{"formula": "BaCdSiSe4", "sg": "Ama2", "xc": "ML-r²SCAN", "electronic permittivity by r2SCAN": 5.30}
{"formula": "Cu2HgSiSeS3", "sg": "Cm", "xc": "ML-r²SCAN", "electronic permittivity by r2SCAN": 8.9}